Machine-learning estimates (not simulated directly):

CaY2InO6 (R3)
functional: ML-r2SCAN
formation energy per atom: -2.96 eV/atom

rhombohedral BaHg3Ti4O12 (R3)
functional: ML-r²SCANh
ε∞: 6.26

monoclinic BYO3 (C2)
functional: ML-r2SCAN
bulk modulus: 133 GPa

amorphous Si–As–Te (35 at.% Si, 39 at.% As and 26 at.% Te)
functional: ML-r²SCAN with HSE06's shift
remark: a learned potential made the glass; this method failed a lab check
predicted optical gap E_opt from Tauc extrapolation: 1.04 eV

V5Si3 on diamond(100)
functional: ML-r2SCAN
interfacial energy σ: 4.24 J/m²

monoclinic Ti2V2Mo3 (C2/m)
functional: ML-r2SCAN
predicted E_gap: 0.00 eV

rhombohedral Cu2Cr3SnS8 (R-3m)
functional: ML-r2SCAN
predicted E_gap: 0.00 eV

orthorhombic TlAgSe (Pnma), Ni at the Ag position (NiAg), in the growth environment that most promotes this defect
functional: ML-r²SCAN+rVV10 with HSE06 band edges
remark: further charges may be stable
defect formation enthalpy with the Fermi energy at midgap: 0.68 eV